crystal, symmetry, case, functional, remark, result
La5AgGa2, I4/mcm, -, ML-r²SCAN, -, bulk elastic modulus 41.8 GPa
GaGeSbSe glass (atomic ratio Ga:Ge:Sb:Se = 4:27:21:48), -, -, ML-r2SCAN+rVV10, a learned potential made the glass, formation energy per atom -0.15 eV/atom
TiSr2Ir2, I4/mmm, (105) surface, ML-r²SCAN, -, vacuum work function 2.63 eV
Ti alloyed with Ca (T = 600 K), -, -, ML-r²SCAN, -, ΔG_seg (bulk → GB) -0.32 eV
(11-26) Pb4Sb2Te7 surface, R-3m, -, ML-r2SCAN+rVV10, -, ionisation energy 4.78 eV
LaRu2 on β-Ga2O3(100), -, -, ML-r2SCAN with HSE06 band edges, this method failed a lab check, Φ_Bn 0.10 eV
Al2TeSe2, I41md, -, ML-r2SCANh, -, clamped-ion dielectric permittivity ε(∞) 5.22
GaGeSe glass (atomic ratio Ga:Ge:Se = 21:19:60), -, -, ML-r2SCAN+rVV10, a learned potential made the glass, mass per unit volume 4.62 g/cm3
Hf2Y2O7/single-layer MoS2 gate stack, -, -, ML-r2SCAN with hybrid band edges, a learned potential made the glass; this method failed a lab check, conduction band offset (barrier for electrons) 3.11 eV
Mo3Fe8Ru, P3m1, -, ML-r²SCAN, -, plasma frequency ω_p 2.44 eV
MgNiPb, F-43m, -, ML-r²SCAN, -, electrical resistivity at 300 K 9.7 uOhm cm
(001) YPtSi surface, Pnma, -, ML-r²SCAN, -, E_ads of H2O (r2SCAN) -1.03 eV
Pd(100)/Sc2S3(111) interface, -, -, ML-r2SCAN+rVV10 with HSE06 band edges, this method failed a lab check, Φ_Bn 0.43 eV
La5TiCu2, Pbam, -, ML-r²SCAN, -, plasma frequency ω_p 2.05 eV
In0.6875Al0.3125As/Al0.875Ga0.125Sb on GaAs(001), -, -, ML-HSE06 + spin-orbit coupling, this method failed a lab check, hole barrier from In0.6875Al0.3125As into Al0.875Ga0.125Sb -0.72 eV
Lu4Ti4CrAuO17, Pnma, -, ML-r2SCAN+rVV10, -, bulk elastic modulus 197 GPa
Sc3Ni4B3N3, P4/mmm, -, ML-r²SCAN, -, plasma energy ħω_p (r2SCAN) 3.50 eV
NbC(100)/single-layer WSe2 junction, -, -, ML-r2SCAN+rVV10 with HSE06 band edges, this method failed a lab check, Φ_Bn 0.35 eV
Ni2(TeO3)Cl2, P21/m, -, "ML-HSE06, on the structure from r2SCAN+U", -, clamped-ion dielectric permittivity ε(∞) 3.89
Mo alloyed with Ti (T = 400 K), -, -, ML-r²SCAN, -, ΔG_seg (bulk → GB) -0.15 eV
HfIrFe, Imma, (121) surface, ML-r²SCAN, -, vacuum work function 4.20 eV
Ba3Al2CoNi2, R-3m, -, ML-r²SCAN, -, plasma frequency ω_p 2.42 eV
(210) Ra4ScC4 surface, I4/m, -, ML-GGA-PBEsol, -, surface energy σ 0.35 J/m^2
PtCoO2(11-20)/LaH2(111), -, -, ML-r2SCAN+rVV10, this method failed a lab check, ideal work of separation (W_sep) 2.83 J/m^2